Neural-network predictions for real and hypothetical materials

ML-HSE06 run on Pd3P2S8 (P-3m1), sulfur-site nitrogen (remark: further charges may be stable) finished: acceptor ionization energy (0/-1) = 1.11 eV